Surrogate-model predictions

Task: estimate the ML-predicted HSE result for a Na substitutional on Hf next to a W substitutional on Hf (Na_Hf–W_Hf) in m-hafnium oxide (remark: shallow levels aren't counted).
Answer: transition level ε(2+/+) measured down from the CBM 5.25 eV

Task: estimate the estimated HSE result for Re on Ga's site next to interstitial Mn in wurtzite GaN (P63mc).
Answer: pair binding energy (Re_Ga^• + Mn_i^• -> (Re_Ga-Mn_i)^••, energy cost of separating the pair) 0.42 eV

Q: What does estimated HSE give for a Ti substitutional on Si next to Cl in an interstitial position (Ti_Si–Cl_i) in 4H-silicon carbide (No. 186) (remark: shallow levels aren't counted)?
A: The acceptor ionization energy (0/-) is 2.5 eV.